Provenance: each value below was estimated by a machine-learned model emulating the named method, and none was calculated or measured. Some random noise has been added.

Entry for interstitial F at the Os (hcp)/Si(001) interface (remark: an idealized interface): ML-estimated r2SCAN bulk-to-interface transfer energy (dopant energy at the best interface site minus that in the semiconductor) = about -1.45 eV.
The value we adopt for the ML-estimated r2SCAN segregation energy (best interface site versus semiconductor bulk, negative values favour pile-up) of the Be_Si substitutional defect placed at the amorphous Ga0.7La0.3O1.5-on-Si(001) interface (remark: an idealized interface; a learned potential made the glass) is -1.05 eV.
ML-estimated r2SCAN puts the bulk-to-interface transfer energy (dopant energy at the best interface site minus that in the semiconductor) for a single Ti interstitial at the EuSi2/SiGe(001) interface (remark: an idealized interface) at -1.7 eV.
The ML-estimated r2SCAN+rVV10 number for the work of separation of Cu(001) bonded to Mo2C(111) (ζ-Fe2N structure) with N impurities at 4.1e14 cm⁻² in between (remark: this method has passed no lab check, and failed one on pairs that react) is 2.9 J/m².
Next is an interface holding a sheet density of 8.8e14 B atoms per cm² between Ca(111) and TaN-ended Ta2N(-12-11) (ε-Fe2N structure) (remark: this method has passed no lab check, and failed one on pairs that react), where ML-estimated r2SCAN+rVV10 puts the interfacial work of separation (both surfaces relaxed, impurity retained by the one that binds it more strongly) at 2.9 J/m².
